formula  functional  remark  result
cubic barium zirconate (110) on top of cubic magnesium oxide (100)  ML-r2SCAN+rVV10 with HSE06 band edges  -  valence band lineup (BaZrO₃ measured from MgO) -0.73 eV
P63/mmc MoS2(0001) on P4/nmm PrOCl(001)  ML-r2SCAN+rVV10 with HSE06 band edges  4f levels left out  valence band lineup (MoS₂ measured from PrOCl) 2.29 eV
rhombohedral iridium trifluoride (101̄4) on top of cubic platinum diphosphide (110)  ML-r2SCAN+rVV10 with HSE06 band edges  -  valence band lineup (IrF₃ measured from PtP₂) 0.01 eV
tetragonal silver aluminum selenide (101) on top of orthorhombic YCuS₂(100)  ML-r2SCAN+rVV10 with HSE06 band edges  -  valence band lineup (AgAlSe₂ measured from YCuS₂) 0.18 eV
tetragonal tellurium dioxide (100) on top of rhombohedral gallium oxide (011̄2)  ML-r2SCAN+rVV10 with HSE06 band edges  -  valence band lineup (TeO₂ measured from Ga₂O₃) 1.00 eV
orthorhombic barium magnesium fluoride (010) on top of orthorhombic silicon triboride (010)  ML-r2SCAN+rVV10 with HSE06 band edges  -  valence band lineup (BaMgF₄ measured from SiB₃) -5.41 eV
Fm-3m PbS(110) on Pnma Ca3SiO(001)  ML-r2SCAN+rVV10 with HSE06 band edges  -  valence band lineup (PbS measured from Ca₃SiO) -1.12 eV
rhombohedral NaHoS₂(101̄4) on top of monoclinic indium oxide (100)  ML-r2SCAN+rVV10 with HSE06 band edges  4f levels left out  valence band lineup (NaHoS₂ measured from In₂O₃) 1.73 eV